ML-r2SCAN meta-GGA predicts that the (10-12) surface of Zn (space group P63/mmc) has an E_ad of O using r²SCAN of 0.23 eV.
ML-RPBE predicts that the (-111) surface of Sc12Ti18Si2B3Te6Se4 (space group P1) has a RPBE adsorption energy of CO of -2.68 eV.
an ML model of the study of adsorption in HSE06 (starting from r2SCAN's structures) predicts that the cubic Co2BeCu(110) surface (space group Fm-3m) has an E_ads of COOH (HSE06) of -1.53 eV.
an ML model of the study of adsorption in HSE06 (starting from r2SCAN's structures) predicts that the (001) surface of Na2CrTe2 (space group Pnnm) has a HSE06 adsorption energy of H of 0.57 eV.
ML-RPBE gives the tetragonal Ti2Mn2Co2GeSi(102) surface (space group P-4) a N adsorption energy (RPBE) of -1.62 eV.
an ML model of the study of adsorption in HSE06+D4 (starting from r2SCAN's structures) predicts that the monoclinic Ni2Sc2O5(100) surface (space group C2) has an energy of adsorption of hydrogen from D4-corrected HSE06 of 0.00 eV.
ML-r2SCAN meta-GGA predicts that the (10-11) surface of V7Ni6 (space group R-3m) has an E_ad of O using r²SCAN of -2.68 eV.
ML-RPBE predicts that the tetragonal LaNb3Co2Si3Au2(100) surface (space group I4/mmm) has a N adsorption energy (RPBE) of -1.62 eV.
ML-RPBE gives the (100) surface of Fe5Ga2Si (space group I4/mmm) a RPBE adsorption energy of OH of -0.37 eV.
ML-r2SCAN meta-GGA predicts that the tetragonal La2CeNiO6(112) surface (space group P4/mmm) has an E_ad of F using r²SCAN of -0.57 eV.
ML-r2SCAN meta-GGA predicts that the hexagonal ErPdIn(11-21) surface (space group P-62m) has a CO adsorption energy (r2SCAN) of -1.40 eV.
an ML model of the study of adsorption in HSE06 (starting from r2SCAN's structures) gives the rhombohedral Zr6SbN(01-12) surface (space group R-3) a HSE06 adsorption energy of S of -3.75 eV.